A fitted model's guesses for materials that may not exist

Crystal	Method	Remark	Contact angle [degrees]
Ga(010)/MnP-type NiSi(111) interface	ML-r2SCAN+rVV10	this method failed a lab check	40
Al3Sc(111)/wurtzite-type BeO(11−20) interface	ML-r2SCAN+rVV10	this method failed a lab check	128